Surrogate-model predictions for known or invented materials (not first-principles results).

| compound | functional | remark | interfacial work of separation [J/m^2] |
|---|---|---|---|
| cubic Ag (111) grown on cubic Th3P4 (110) | ML-r²SCAN+rVV10 | this method failed a lab check | 1.6 |
| cubic TaN (100) grown on rhombohedral RbHoS2 (10-14) | ML-r²SCAN+rVV10 | this method failed a lab check | 0.9 |
| P4/nmm PbClF(001) on Ia-3 La2O3(110) | ML-r²SCAN+rVV10 | this method failed a lab check | 0.6 |
| Fm-3m Fe3Si(110) on P-4m2 AlInP2(100) [zincblende (110)] | ML-r²SCAN+rVV10 | this method failed a lab check | 2.4 |
| cubic FeCo (110) grown on tetragonal HfO2 (100) | ML-r²SCAN+rVV10 | this method failed a lab check | 1.7 |
| cubic RbF (100) grown on hexagonal WSe2 (0001) | ML-r²SCAN+rVV10 | this method failed a lab check | 0.2 |
| tetragonal Sn (100) grown on tetragonal PdS (101) | ML-r²SCAN+rVV10 | this method failed a lab check | 1.5 |
| R-3m GeSb2Te4(0001) on Pnma Na2S5(011) | ML-r²SCAN+rVV10 | this method failed a lab check | 0.2 |